Within ML-DFT (r2SCAN), Co3Ga5 (space group No. 118) is found to have a predicted band gap of 0.0 eV.